Estimates for ideal, clean interfaces

surrogate r²SCAN+rVV10 predicts that Pm-3m Ca3SnO(110) on Fm-3m KH(110) has a work of separation of 0.74 J/m². surrogate r²SCAN+rVV10 gives Pnnm PtGe2(110) on F-43m ScAuSn(100) (remark: this method failed a lab check: work of separation) a work of separation of 1.77 J/m². surrogate r²SCAN+rVV10 predicts that P4mm PbTiO3(100) on F-43m ZnSe(110) has a work of separation of 0.58 J/m². surrogate r²SCAN+rVV10 predicts that Pm-3m HoRh(110) on I4/mmm TiAl3(101) has a work of separation of 3.07 J/m². surrogate r²SCAN+rVV10 gives I4/mmm ZrAl3(001) on Cmcm LaRh(111) a work of separation of 3.05 J/m². surrogate r²SCAN+rVV10 gives P4/mmm BaNb4O6(001) on R-3m Ba3V2O8(0001) (remark: this method failed a lab check: work of separation) a work of separation of 0.82 J/m². surrogate r²SCAN+rVV10 gives Pnma Ru2Si(001) on P6/mmm VB2(10-11) a work of separation of 3.47 J/m². surrogate r²SCAN+rVV10 predicts that I4/mmm Ba2ZnN2(101) on R-3m RbLuS2(0001) has a work of separation of 0.9 J/m². surrogate r²SCAN+rVV10 gives Pm-3n Nb3Au(110) on P6/mmm TaB2(10-11) a work of separation of 4.21 J/m². surrogate r²SCAN+rVV10 predicts that P213 PdGa(110) on R3m NiS(11-20) has a work of separation of 1.47 J/m². surrogate r²SCAN+rVV10 gives P63/mmc Ti2GaN(0001) on P63/mmc Co(10-11) a work of separation of 5.32 J/m². surrogate r²SCAN+rVV10 predicts that P-421c Pd4S(100) on I-42d CuGaS2(110) (remark: this method failed a lab check: work of separation) has a work of separation of 1.78 J/m². surrogate r²SCAN+rVV10 gives F-43m BN(110) on R-3m Sb2Te3(0001) a work of separation of 0.33 J/m². surrogate r²SCAN+rVV10 gives P-31m SrSb2O6(11-20) on P-3m1 SrZn2P2(0001) a work of separation of 0.87 J/m². surrogate r²SCAN+rVV10 predicts that Pmmn TaNi3(001) on R-3c Fe2O3(0001) (remark: this method failed a lab check: work of separation) has a work of separation of 2.45 J/m². surrogate r²SCAN+rVV10 predicts that P6/mmm LaCu2(10-11) on P63/mmc PdTe(0001) has a work of separation of 2.38 J/m². surrogate r²SCAN+rVV10 gives P6/mmm NbB2(10-11) on C2/m Ni3Sn4(100) a work of separation of 2.72 J/m². surrogate r²SCAN+rVV10 gives Pnma SrNbO3(100) on I4/mcm CuAl2(101) a work of separation of 1.85 J/m². surrogate r²SCAN+rVV10 predicts that I4/mmm TiAl3(101) on P63/mcm Mn5Ge3(10-10) has a work of separation of 2.86 J/m². surrogate r²SCAN+rVV10 predicts that Fm-3m Pd(100) on P4/nmm PbBrF(001) (remark: this method failed a lab check: work of separation) has a work of separation of 0.77 J/m². surrogate r²SCAN+rVV10 predicts that Im-3m Ir3Ge7(100) on Fd-3m Si(100) (remark: this method failed a lab check: work of separation) has a work of separation of 2.5 J/m². surrogate r²SCAN+rVV10 gives Fd-3m LuIr2(110) on Fm-3m Cs2TeCl6(110) (remark: this method failed a lab check: work of separation) a work of separation of 1.65 J/m². surrogate r²SCAN+rVV10 predicts that Immm RbO(011) on I41/amd BaCu2O2(100) has a work of separation of 0.52 J/m². surrogate r²SCAN+rVV10 predicts that P-3m1 Tm2O2S(01-11) on Cmc21 Si2N2O(110) has a work of separation of 1.83 J/m². surrogate r²SCAN+rVV10 predicts that P-6m2 MoP(10-10) on I-42d CuGaS2(101) (remark: this method failed a lab check: work of separation) has a work of separation of 0.95 J/m². surrogate r²SCAN+rVV10 predicts that Cm AlGa3N4(010) [wurtzite (11-20)] on P2/c YTaO4(001) has a work of separation of 2.55 J/m². surrogate r²SCAN+rVV10 predicts that Cmmm BiTi8O7(010) on Pna21 ZnCl2(100) (remark: this method failed a lab check: work of separation) has a work of separation of 0.91 J/m². surrogate r²SCAN+rVV10 gives P63/mmc Pt2Si3(0001) on Cmmm BiTi8O7(010) a work of separation of 1.82 J/m². surrogate r²SCAN+rVV10 predicts that Pnma LaBO3(101) on Fm-3m TbN(100) has a work of separation of 1.17 J/m². surrogate r²SCAN+rVV10 gives P63/mcm Hf5Si3(10-10) on P63/mmc Sm(0001) a work of separation of 2.9 J/m². surrogate r²SCAN+rVV10 predicts that Pm-3m Ni3Si(111) on P63/mcm Zr5Al3C(0001) has a work of separation of 3.89 J/m². surrogate r²SCAN+rVV10 predicts that Pmn21 WTe2(001) on Pbcn Mo2C(101) has a work of separation of 1.7 J/m².